orthorhombic Ba3Si (Pnma) by ML-DFT-r2SCAN → imaginary part of the interband dielectric function at 1.25 eV 16.7
trigonal Ca2Cu7Pd12 (P-3) by ML-DFT-r2SCAN → imaginary part of the interband dielectric function at 1.25 eV 31.7
orthorhombic CaIrPd4 (Pmma) by ML-DFT-r2SCAN → imaginary part of the interband dielectric function at 1.25 eV 36.9
tetragonal MnAu6Zn (P4/mbm) by ML-DFT-r2SCAN → imaginary part of the interband dielectric function at 1.25 eV 19.5
cubic Ca2Fe14Pt7W2 (Fm-3m) by ML-DFT-r2SCAN → imaginary part of the interband dielectric function at 1.25 eV 35.3
orthorhombic Ca3Pd2Zn9 (Immm) by ML-DFT-r2SCAN → imaginary part of the interband dielectric function at 1.25 eV 30.7
tetragonal La2AgAu3 (P4mm) by ML-DFT-r2SCAN → imaginary part of the interband dielectric function at 1.25 eV 24.6
ZrPt2Fe3 (P6/mmm) by ML-DFT-r2SCAN → imaginary part of the interband dielectric function at 1.25 eV 33.0
trigonal SrScPt2As2 (P-3m1) by ML-DFT-r2SCAN → imaginary part of the interband dielectric function at 1.25 eV 12.7
monoclinic Zr4AlS5 (C2/m) by ML-DFT-r2SCAN → imaginary part of the interband dielectric function at 1.25 eV 15.7
orthorhombic TiPd5 (Cmmm) by ML-DFT-r2SCAN → imaginary part of the interband dielectric function at 1.25 eV 46.2
rhombohedral Au3C (R-3m) by ML-DFT-r2SCAN → imaginary part of the interband dielectric function at 1.25 eV 20.0
tetragonal LaZn2Pt2 (I4/mmm) by ML-DFT-r2SCAN → imaginary part of the interband dielectric function at 1.25 eV 22.2
Ba4Sr6Li25Ti10Al15 (P-62m) by ML-r²SCAN+rVV10 → imaginary part of the interband dielectric function at 1.25 eV 26.4
orthorhombic Zr2PdN (Cmcm) by ML-DFT-r2SCAN → imaginary part of the interband dielectric function at 1.25 eV 25.4
tetragonal Sr2CaMg6Al3Cu6 (P-4) by ML-DFT-r2SCAN → imaginary part of the interband dielectric function at 1.25 eV 26.8